A fitted model's guesses for materials that may not exist.

With ML-r²SCAN, we obtain for Hf20ZnSn3B16 (Pnma) a plasma frequency of 2.45 eV.